# Machine-learning estimates for possibly hypothetical materials (not first-principles results)

1. Sm2Pt3Ge (R-3m): ML-r2SCAN meta-GGA bulk modulus 151 GPa
2. rhombohedral La3Cu2Ir7Ru4 (R-3m): ML-r2SCAN meta-GGA interband imaginary permittivity ε″ at 3 eV 18